Surrogate-model predictions

With ML-estimated r2SCAN+rVV10, we obtain for the ScN(001)–Zr(0001) interface (remark: this method failed its lab check) a work of separation of 2.27 J/m².
Calculations on orthorhombic HfTe5(010)/tetragonal Ba2ZnN2(101) with ML-estimated r2SCAN+rVV10 (remark: this method failed a lab check: work of separation) yield a work of separation of 0.55 J/m².